Task: estimate the ML-DFT-r2SCAN result for Y3Mg9Ag2 (031) (No. 71).
Answer: E_vac − EF 3.53 eV